tetragonal SrCaCuSi3 (space group P4_2/mnm)
functional: ML-r2SCAN
plasma energy: 2.55 eV

orthorhombic Ba3Ag2Zn9 (space group Immm)
functional: ML-r2SCAN
plasma energy: 3.57 eV

tetragonal Ti2Si (space group I4/mcm)
functional: ML-r2SCAN, from the Fermi surface
mean intraband plasma frequency: 3.14 eV

monoclinic Ca2Zr3Sc4NbP3O3 (space group Pc)
functional: ML-r2SCAN
plasma energy: 2.18 eV